Within ML-r2SCAN with spin–orbit coupling, La3MgGa3Ge2O14 (P321) is found to have a valence-band spin-splitting constant of 0.129 eV Å.

Within ML-r2SCAN with spin–orbit coupling, RbHg3I7 (C2/m) is found to have a valence-band spin-splitting constant of 0.000 eV Å.

C7H12Li2O11S (#2) was studied in ML-r2SCAN with spin–orbit coupling, where its valence-band spin-splitting constant equals 0.000 eV Å.

Within ML-r2SCAN with spin–orbit coupling, Rb6OBr4 (P-42m) is found to have a valence-band spin-splitting constant of 0.047 eV Å.

Within ML-r2SCAN with spin–orbit coupling, RbTaO3 (Cmcm) is found to have a valence-band spin-splitting constant of 0.000 eV Å.

Within ML-r2SCAN with spin–orbit coupling, CH6Y6O5 (#2) is found to have a valence-band spin-splitting constant of 0.000 eV Å.

Within ML-r2SCAN with spin–orbit coupling, RaYAgTe2Se (#63) is found to have a valence-band spin-splitting constant of 0.000 eV Å.

Within ML-r2SCAN with spin–orbit coupling, Ge2AtRhO4 (P63/mmc) is found to have a valence-band spin-splitting constant of 0.000 eV Å.

Within ML-r2SCAN with spin–orbit coupling, BaZnAl2S5 (#4) is found to have a valence-band spin-splitting constant of 0.084 eV Å.

AgSiTaO5 (#15) was studied in ML-r2SCAN with spin–orbit coupling, where its valence-band spin-splitting constant equals 0.000 eV Å.

Within ML-r2SCAN with spin–orbit coupling, MgPdO3 (#2) is found to have a valence-band spin-splitting constant of 0.000 eV Å.

Y4MgAl4Zn3Se16 (P212121) was studied in ML-r2SCAN with spin–orbit coupling, where its valence-band spin-splitting constant equals 0.087 eV Å.

Within ML-r2SCAN with spin–orbit coupling, K2SnNb2O7 (P21/c) is found to have a valence-band spin-splitting constant of 0.000 eV Å.

CN2S2Cl2 (P21/m) was studied in ML-r2SCAN with spin–orbit coupling, where its valence-band spin-splitting constant equals 0.000 eV Å.

Sc5Au3Se6S3 (P-4) was studied in ML-r2SCAN with spin–orbit coupling, where its valence-band spin-splitting constant equals 0.220 eV Å.

Within ML-r2SCAN with spin–orbit coupling, Ag5IF4 (C2/m) is found to have a valence-band spin-splitting constant of 0.000 eV Å.

Si12H11I2HgNO3 (#2) was studied in ML-r2SCAN with spin–orbit coupling, where its valence-band spin-splitting constant equals 0.000 eV Å.

Na(NH3)2Br (#15) was studied in ML-r2SCAN with spin–orbit coupling, where its valence-band spin-splitting constant equals 0.000 eV Å.

Sr7Ti2Ta4O21 (#166) was studied in ML-r2SCAN with spin–orbit coupling, where its valence-band spin-splitting constant equals 0.000 eV Å.

Within ML-r2SCAN with spin–orbit coupling, RbPdPS4 (#136) is found to have a valence-band spin-splitting constant of 0.000 eV Å.

C10H12NaF4N2NbO3 (#67) was studied in ML-r2SCAN with spin–orbit coupling, where its valence-band spin-splitting constant equals 0.000 eV Å.

Cs4Ag2As2Cl9F3 (#4) was studied in ML-r2SCAN with spin–orbit coupling, where its valence-band spin-splitting constant equals 0.086 eV Å.

Na2SiH2F4 (P21) was studied in ML-r2SCAN with spin–orbit coupling, where its valence-band spin-splitting constant equals 0.053 eV Å.

Within ML-r2SCAN with spin–orbit coupling, CdIn2SnBr7 (Imm2) is found to have a valence-band spin-splitting constant of 0.165 eV Å.

Within ML-r2SCAN with spin–orbit coupling, C15H15ClN4 (P21/m) is found to have a valence-band spin-splitting constant of 0.000 eV Å.

Within ML-r2SCAN with spin–orbit coupling, SnAs2O4 (#14) is found to have a valence-band spin-splitting constant of 0.000 eV Å.

KRuNpO5 (#15) was studied in ML-r2SCAN with spin–orbit coupling, where its valence-band spin-splitting constant equals 0.000 eV Å.

Within ML-r2SCAN with spin–orbit coupling, Li10Mg9Cd6Br40 (#2) is found to have a valence-band spin-splitting constant of 0.000 eV Å.

Within ML-r2SCAN with spin–orbit coupling, AgZn2BO4 (I-42m) is found to have a valence-band spin-splitting constant of 0.272 eV Å.

K2Ca2(CO3)3 (#146) was studied in ML-r2SCAN with spin–orbit coupling, where its valence-band spin-splitting constant equals 0.065 eV Å.

K3Rb3Fe4Br9Cl9 (#1) was studied in ML-r2SCAN with spin–orbit coupling, where its valence-band spin-splitting constant equals 0.065 eV Å.

C8H14N4NiO8 (#15) was studied in ML-r2SCAN with spin–orbit coupling, where its valence-band spin-splitting constant equals 0.000 eV Å.